Output of a DFT surrogate (not calculations).

When Gd2CrO6 (I41/acd) is calculated with ML-r2SCAN, the vib. free energy (600 K) is -59 meV per atom.